Hf29.1Sr6.4O64.5 glass; ML-r²SCAN (remark: a learned potential made the glass); static dielectric constant ε0 17.4
amorphous Ni74Cu26 oxynitride with 65% N; ML-r²SCAN (remark: a learned potential made the glass); static dielectric constant ε0 15.9
La18.2Nb15.5O66.2 glass; ML-r²SCAN (remark: a learned potential made the glass); static dielectric constant ε0 22.7
In24.2Mg19.8O56 glass; ML-r²SCAN (remark: a learned potential made the glass); static dielectric constant ε0 13.6
In14.6Si10.6W7.9O66.9 glass; ML-r²SCAN (remark: a learned potential made the glass); static dielectric constant ε0 10.0
amorphous Si61K24Cu15 oxynitride with 50% N; ML-r²SCAN (remark: a learned potential made the glass); static dielectric constant ε0 8.0
(Zr0.86Te0.14)O2 glass; ML-r²SCAN (remark: a learned potential made the glass); static dielectric constant ε0 22.5
Ti18.7Nb12.5O68.8 glass; ML-r²SCAN (remark: a learned potential made the glass); static dielectric constant ε0 28.9
amorphous Sn61Ti20Zn19 oxide; ML-r²SCAN (remark: a learned potential made the glass); static dielectric constant ε0 16.4
Hf20.2W8.3Ti2.1O69.4 glass; ML-r²SCAN (remark: a learned potential made the glass); static dielectric constant ε0 16.0
amorphous Ge61Si10Se29; ML-r²SCAN (remark: a learned potential made the glass); static dielectric constant ε0 18.8
hafnium-silicon-sulfur glass (48 at.% Hf, 36 at.% Si and 16 at.% S); ML-r²SCAN (remark: a learned potential made the glass); static dielectric constant ε0 17.4